ML estimates for real and hypothetical materials

ML-HSE06 + SOC run on In0.625Ga0.375As/In0.3125Al0.6875As0.8125P0.1875 on InP(110) (remark: this method failed a lab check) finished: band offset VBM(In0.625Ga0.375As) − VBM(In0.3125Al0.6875As0.8125P0.1875) = 0.37 eV
an ML model of a dielectric-dependent hybrid + SOC run on β-In0.5Ga1.5O3/β-Al1.5Ga0.5O3 on β-Al0.75Ga1.25O3(010) (remark: this method failed a lab check) finished: band offset CBM(β-Al1.5Ga0.5O3) − CBM(β-In0.5Ga1.5O3) = 2.10 eV